Surrogate-model predictions

Calculations on the Lu_Hf-Lu_Hf complex in HfO2 (space group Pca21) with surrogate HSE06 yield a binding energy (positive if they attract) (Lu_Hf(-1) + Lu_Hf(-1) → Lu_Hf–Lu_Hf(-2)) of -0.15 eV.